# Estimates from a network trained on simulations

| compound | space group | case | functional | remark | result |
|---|---|---|---|---|---|
| a-Ta0.9Nb0.1O2.14N0.24–AlGaAs2 interface | - | - | ML-r2SCAN with hybrid band edges | a learned potential made the glass; this method failed a lab check | conduction band offset (Ta0.9Nb0.1O2.14N0.24 minus AlGaAs2) 0.2 eV |
| CsEuSiS4 | P212121 | - | ML-r2SCAN+rVV10 | - | shear modulus G 13 GPa |
| amorphous SiO2–HfO2 dielectric stack incorporating a layer of Sn–Be–O with cation fractions of 75% Sn and 25% Be | - | - | ML-r²SCAN | a learned potential made the glass; this method failed a lab check; the HfO2 is largely crystalline | ΔVth 0.00 V |
| LaPtAl4Si2 | P4/mmm | - | ML-r²SCAN | - | estimated VBM–CBM gap 0.0 eV |
| BaCu7W8O32 | P1 | - | ML-r2SCAN+U | - | compression modulus 102 GPa |
| glassy titanium-tellurium-selenium (57 at.% Ti, 20 at.% Te and 23 at.% Se) | - | - | ML-r2SCAN+rVV10 | a learned potential made the glass | formation energy E_f -0.7 eV per atom |
| KYRuH6 | F-43m | (110)-oriented surface, from the bulk band edges | ML-HSE06 | - | valence band maximum below the vacuum level 5.3 eV |
| Mg2GeSnN4 | Pc | (110)-oriented surface | ML-r²SCAN | - | valence band maximum below the vacuum level 4.9 eV |
| Sc3Ti3O5 | P21/c | (102)-oriented surface | ML-r²SCAN | - | E_vac − EF 2.9 eV |
| V3CSe3 | P21/m | - | ML-r²SCAN | - | compression modulus 69 GPa |
| Au(001) on CaMoO4(112) (scheelite structure) | - | - | ML-r2SCAN+rVV10 with HSE06 band edges | - | Schottky barrier to the conduction band 1.3 eV |
| SrPt5Be2 | Immm | - | ML-r²SCAN | - | unscreened plasma frequency 4.6 eV |